Zn2Ga2Pt3Rh2 [P-43m]
functional: ML-DFT-HSE06
estimated Eg: 0.00 eV

C [Fd-3m], Ge on C's site
functional: ML-DFT-r2SCAN
remark: further charges may be stable
E(+/0) - E_VBM: 0.28 eV

KGaSnAs2 [R3m], temperature: 300
functional: ML-r2SCAN+rVV10
r2SCAN-BTE orientationally averaged lattice thermal conductivity at 300 K in the isotopically pure limit: 4.6 W/(m K)

Na2VCO2F6 [P-1], (-1 1 1) face
functional: ML-DFT-r2SCAN
γ_surf: 0.20 J/m^2

scandium niobate [P21212]
functional: ML-r2SCAN+rVV10
r2SCAN-BTE orientationally averaged lattice thermal conductivity at 300 K in the isotopically pure limit: 5.9 W/(m K)

Ca3Sc2Ni3Sn15Rh6 [R-3m]
functional: ML-DFT-r2SCAN
shear modulus: 43.2 GPa

SrMg3GeN4 [I41/a], N antisite on the Ge site (N_Ge)
functional: ML-r2SCAN with HSE06 band edges
remark: further charges may be stable
E(+/0) - E_VBM: 1.80 eV

SbO(OH) [Pmn21]
functional: ML-r2SCAN+U
estimated Eg: 3.10 eV

amorphous Ni68La32 oxide
functional: ML-r2SCAN+rVV10
remark: a learned potential made the glass
volumetric mass density: 6.12 g/cm³

amorphous Te31Sb19Se50
functional: ML-DFT-HSE06
remark: a learned potential made the glass
estimated band gap excluding tail states: 1.37 eV

GaCu2O5 [P-1], (01-1) surface
functional: ML-DFT-r2SCAN
workfunction: 6.58 eV